Estimates, from a fitted model

Columns: ML-estimated highest phonon frequency [cm⁻¹]; ML-estimated enthalpy of formation ΔH_f [eV atom⁻¹]
K₃Ca₆I₃N₂O₂₁ | 1108 -1.8
Ti₀.₄W₀.₆O₂ | 765 -2.5
Y₃B₅O₁₂ | 1203 -3.3
NH₄FO₄ | 3699 -0.55
Ba₂Sm₄Cu₂MoO₁₃ | 740 -2.9
Rb2ZrScF9 | 600 -3.8
SrZnSe8S2 | 368 -0.55
GeI6Li2 | 291 -0.76
NiRu₃Sb₈ | 253 -0.21
Cmcm NaYbAl₄H₁₆ | 2151 -0.20
Ba₁₅Ti₂Ge₁₀ | 214 -0.62
CoC₆ | 1509 0.30
C2/c EuV₄LiO₁₂ | 1014 -2.6
Na2MnO4 | 853 -1.7
Zr2SO7 | 1229 -2.9
P3̄m1 Ho₂O₂(CN₂) | 2008 -2.4
Fe₀.₇Co₁.₃O₃ | 685 -1.5
LiBr₀.₅Cl₀.₅ | 220 -2.0
EuTeO₄ | 746 -2.3
Ba3La10Ni3O21 | 705 -3.2
Cd0.74Zn0.26O | 433 -1.4
Li₂Mg₃GaS₈ | 464 -1.2
P4₂/m RuNaBr₂O | 670 -1.1
Ca₂EuH₆ | 1333 -0.64